These calculated values have been blurred a little, so none is exact

compound & space group & case & theory & remark & result \\
\hline
2H-WS2 & - & one Cl atom in place of a host S atom directly beside an interstitial H atom & approximate HSE06 & - & charge transition level (+2/0) below the conduction band minimum 1.59 eV \\
2H-WSe2 & - & substitutional P on the Se site immediately neighbouring an empty Se lattice site & approximate HSE06 & P_Se–v_Se(-2) has its parts in two layers & CBM-referenced depth of ε(-1/-2) 0.28 eV \\
m-HfO2 & - & substitutional C on the O site next to Ca on the Hf sublattice & approximate HSE06 & the host may rearrange around C_O–Ca_Hf(+1) & transition level below conduction band (+2/+1) 3.03 eV \\
zinc-blende GaP & F-43m & Cd_Ga-Zn_Ga pair & approximate HSE06 & - & depth of the 0/-1 level below the CBM 1.93 eV \\
HfZrO4 & Pc & Al at a site normally held by Zr and the F_O substitutional defect on neighbouring sites, an ordered alloy & approximate HSE06 & - & +1/0 thermodynamic level below the CBM 4.86 eV \\
β-Si3N4 & - & C at a N site & approximate HSE06 & - & ε(+1/0) measured down from the conduction band edge 4.7 eV \\
theta-Al2O3 & - & Mg in place of one Al atom next to a vacant Al site & approximate HSE06 & Mg_Al–v_Al(+2) can rearrange into a lower defect; the host may rearrange around Mg_Al–v_Al(+2); the host may rearrange around Mg_Al–v_Al(+1); Mg_Al–v_Al can rearrange into a lower defect & energy of the +2/+1 transition below the conduction band bottom 5.65 eV \\
periclase (MgO) & - & N on O's site next to a vacancy of O & approximate HSE06 & N_O–v_O(+5) may not be converged & CBM-referenced depth of ε(+5/+2) 6.1 eV \\
monoclinic ZrO2 & P21/c & nearest-neighbour pair of the Ti_Zr substitutional defect and Y occupying one Zr site & approximate HSE06 & the host may rearrange around Ti_Zr–Y_Zr(+1) & +1/0 thermodynamic level below the CBM 4.88 eV \\
cubic InP & F-43m & Zn on In's site next to a vacancy of P & approximate HSE06 & - & transition level below conduction band (+2/0) 0.93 eV \\
diamond cubic Si & Fd-3m & N_Si substitutional defect and a single Pt atom replacing Si on neighbouring sites & approximate HSE06 & N_Si–Pt_Si(-1) has rearranged away from the named sites & energy of the +1/-1 transition below the conduction band bottom 0.54 eV \\